Learned estimates of DFT results for real and hypothetical materials:

ML-r2SCAN+rVV10 with HSE06 band edges run on Cu(001) bonded to cubic perovskite-structured KMgF₃(110) finished: Schottky barrier height for electrons = 3.31 eV
ML-r2SCAN+rVV10 with HSE06 band edges run on Re(0001) bonded to scheelite-structured LiYF₄(101) finished: Schottky barrier height for electrons = 4.19 eV
ML-r2SCAN+rVV10 with HSE06 band edges run on Mo(110) bonded to ilmenite-structured ZnTiO₃(0001) finished: Schottky barrier height for electrons = 1.08 eV
ML-r2SCAN+rVV10 with HSE06 band edges run on Tl(0001) bonded to HfO₂(110) (polar orthorhombic hafnia type) finished: Schottky barrier height for electrons = 2.51 eV
ML-r2SCAN+rVV10 with HSE06 band edges run on Ag(001) bonded to orthorhombic perovskite-structured YAlO₃(010) finished: Schottky barrier height for electrons = 4.17 eV
ML-r2SCAN+rVV10 with HSE06 band edges run on Cu(001) bonded to TiO₂(001) (anatase type) finished: Schottky barrier height for electrons = 0.16 eV
ML-r2SCAN+rVV10 with HSE06 band edges run on Y(0001) bonded to X1 oxyorthosilicate-structured La₂SiO₅(1̄01) finished: Schottky barrier height for electrons = 1.44 eV
ML-r2SCAN+rVV10 with HSE06 band edges run on Zn(0001) bonded to Pb-terminated tetragonal perovskite-structured PbTiO₃(100) finished: Schottky barrier height for electrons = 1.26 eV